Estimated by a model fitted to DFT

| crystal | space group | case | functional | remark | result |
|---|---|---|---|---|---|
| alpha-quartz SiO2 | P3221 | complex formed by Li in an interstitial position and F substituting for O | ML-estimated HSE06 hybrid DFT | shallow levels aren't counted | transition level (2+/0) above Ev 3.75 eV |
| alpha-Al2O3 | R-3c | Be on Al's site next to Ti on Al's site | estimated HSE06 hybrid DFT | shallow levels aren't counted | acceptor level (0/1-) above Ev 4.63 eV |
| bixbyite In2O3 | Ia-3 | C on O's site next to interstitial Be | ML-HSE06 hybrid DFT | shallow levels aren't counted | transition level (6+/4+) above Ev 1.51 eV |
| monoclinic ZrO2 | P21/c | Mg on Zr's site next to interstitial Be | ML-estimated HSE06 hybrid DFT | shallow levels aren't counted | transition level (2+/0) above Ev 0.81 eV |
| alpha-GaN | - | complex formed by vanadium in an interstitial position and Ca substituting for Ga | surrogate HSE06 hybrid DFT | shallow levels aren't counted | donor level (1+/0) above Ev 2.61 eV |
| wurtzite AlN | P63mc | complex formed by Nb substituting for Al and Ge substituting for Al | ML-estimated HSE06 hybrid DFT | shallow levels aren't counted | donor level (1+/0) above Ev 4.3 eV |
| monoclinic Ga2O3 | - | complex formed by H in an interstitial position and Mo substituting for Ga | ML-predicted HSE06 hybrid DFT | shallow levels aren't counted | triple donor level (3+/2+) above Ev 1.67 eV |
| monoclinic HfO2 | P21/c | Br on O's site next to Na on Hf's site | ML-estimated HSE06 hybrid DFT | shallow levels aren't counted | transition level (2+/0) above Ev 0.9 eV |
| ZB GaAs | - | complex formed by K in an interstitial position and Ta substituting for Ga | estimated HSE06 hybrid DFT | shallow levels aren't counted | triple donor level (3+/2+) above Ev 0.3 eV |
| cubic BAs | F-43m | N on As's site next to interstitial N | ML-estimated HSE06 hybrid DFT | shallow levels aren't counted | donor level (1+/0) above Ev 0.35 eV |
| HfZrO4 | Pc | complex formed by Ta substituting for Hf and Ga substituting for Zr, alloy with ordered site occupancy | estimated HSE06 hybrid DFT | shallow levels aren't counted | transition level (4-/5-) above Ev 5.53 eV |
| 3C-SiC | F-43m | complex formed by Ti substituting for C and N substituting for C | ML-predicted HSE06 hybrid DFT | shallow levels aren't counted | triple donor level (3+/2+) above Ev 0.1 eV |
| Si-I | - | complex formed by Li in an interstitial position and substitutional S | ML-predicted HSE06 hybrid DFT | shallow levels aren't counted | donor level (1+/0) above Ev 1.05 eV |
| rutile SnO2 | P42/mnm | Sb on Sn's site next to Ti on Sn's site | ML-HSE06 hybrid DFT | shallow levels aren't counted | double donor level (2+/1+) above Ev 0.08 eV |
| HfSiO4 | I41/amd | complex formed by vanadium in an interstitial position and Cd substituting for Si | ML-HSE06 hybrid DFT | shallow levels aren't counted | acceptor level (0/1-) above Ev 4.61 eV |
| CaF2 | Fm-3m | Na on Ca's site next to Ni on Ca's site | estimated HSE06 hybrid DFT | shallow levels aren't counted | triple acceptor level (2-/3-) above Ev 8.07 eV |
| cubic Y2O3 | Ia-3 | complex formed by Sn substituting for Y and F substituting for O | estimated HSE06 hybrid DFT | shallow levels aren't counted | triple acceptor level (2-/3-) above Ev 5.48 eV |
| A-type La2O3 | - | complex formed by Te substituting for O and Te substituting for O | surrogate HSE06 hybrid DFT | shallow levels aren't counted | transition level (6+/4+) above Ev 0.88 eV |
| diamond (C) | - | complex formed by substitutional vanadium and substitutional B | estimated HSE06 hybrid DFT | shallow levels aren't counted | donor level (1+/0) above Ev 0.5 eV |
| C-type Sc2O3 | - | complex formed by Re substituting for Sc and Cl substituting for O | ML-predicted HSE06 hybrid DFT | shallow levels aren't counted | double donor level (2+/1+) above Ev 3.73 eV |
| h-BN | - | complex formed by Co in an interstitial position and F substituting for N | ML-estimated HSE06 hybrid DFT | shallow levels aren't counted | triple donor level (3+/2+) above Ev 0.98 eV |